Machine-learning estimates for materials that may not exist (not first-principles results):

BaZnSi₃P₄ (P2₁/m), barium antisite on the zinc site (BaZn)
functional: ML-DFT-HSE06
remark: further charges may be stable
(0/-1) level relative to the valence band maximum: 1.47 eV

KNaTe2O2F10 (P1)
functional: ML-DFT-r2SCAN
predicted VBM–CBM gap: 3.77 eV

Co₇Mn₂₄PdTe₃₂ (P2)
functional: ML-r²SCAN+rVV10
formation enthalpy: -0.38 eV per atom

SiNiRu₃W (101) surface (Pnma)
functional: ML-DFT-r2SCAN
electron work function: 4.75 eV

Ca₆CeSe₈ (Fm3̄m)
functional: ML-r²SCAN+rVV10
B0: 45.9 GPa

Sr₂RhPd₃As₄ (P4̄m2)
functional: ML-DFT-r2SCAN
modulus of elasticity in shear: 28.5 GPa

Bi₀.₅Y₀.₅ScO₃/KTaO₃, pseudomorphic on BaTiO₃(001)
functional: an ML model of a dielectric-dependent hybrid+SOC
remark: this method failed a lab check
conduction band offset of KTaO₃ with respect to Y₀.₅Bi₀.₅ScO₃: -1.38 eV

AuCu on AlGaAs2(001)
functional: ML-DFT-r2SCAN
interfacial energy per unit area (γ_int): 0.73 J/m^2